Machine-learning estimates, not calculations

P63/mmc PdTe(10-10) on Fm-3m CaSe(100) by surrogate r2SCAN+rVV10 (remark: this method failed a lab check: work of separation) → work of separation per unit area 0.4 J m-2
Ba (110)/SrO-ended SrTiO₃ (001) interface by surrogate r2SCAN+rVV10 (remark: this method failed a lab check: a work of adhesion's change between two substrates) → interface separation energy 0.63 J m-2
CoS₂ (100) (Pa3̄)/Ge (110) (Fd3̄m) interface by surrogate r2SCAN+rVV10 (remark: this method failed a lab check: work of separation) → work of separation per unit area 1.01 J m-2
SeO₂ (100) (P4₂/mbc)/SnS₂ (0001) (P3̄m1) interface by surrogate r2SCAN+rVV10 → work of separation per unit area 0.18 J m-2
R-3c Zr3O(0001) on Im-3m Li(100) by surrogate r2SCAN+rVV10 → work of separation per unit area 1.73 J m-2
MgPd (111) (Pm3̄m)/Lu (0001) (P6₃/mmc) interface by surrogate r2SCAN+rVV10 → work of separation per unit area 3.37 J m-2
ZrPtGe (001) (Pnma)/Bi (0001) (R3̄m) interface by surrogate r2SCAN+rVV10 → work of separation per unit area 1.16 J m-2
Fm-3m YB12(110) on P6/mmm YB2(10-11) by surrogate r2SCAN+rVV10 → work of separation per unit area 3.65 J m-2
P4/mmm K2PtCl4(001) on F-43m BeS(110) by surrogate r2SCAN+rVV10 → work of separation per unit area 0.16 J m-2
K (100) (Im3̄m)/Ti₃AlC (100) (Pm3̄m) interface by surrogate r2SCAN+rVV10 → work of separation per unit area 0.64 J m-2
Al₃Sc (111)/tetragonal zirconia-type ZrO₂ (101) interface by surrogate r2SCAN+rVV10 (remark: this method failed a lab check: a work of adhesion's change between two substrates) → interface separation energy 1.22 J m-2
Fm-3m NiSi2(110) on F-43m BeSe(110) by surrogate r2SCAN+rVV10 (remark: this method failed a lab check: work of separation) → work of separation per unit area 0.56 J m-2
PbF₂ (111) (Fm3̄m)/Ba₄As₂O (001) (I4/mmm) interface by surrogate r2SCAN+rVV10 → work of separation per unit area 0.64 J m-2
NbC (100) (Fm3̄m)/YbIn (111) (Pm3̄m) interface by surrogate r2SCAN+rVV10 → work of separation per unit area 1.77 J m-2
I-4 Zr3Te(100) on P6/mmm BaAg5(10-10) by surrogate r2SCAN+rVV10 → work of separation per unit area 1.96 J m-2
Pa (101) (I4/mmm)/Ir (110) (Fm3̄m) interface by surrogate r2SCAN+rVV10 → work of separation per unit area 6.73 J m-2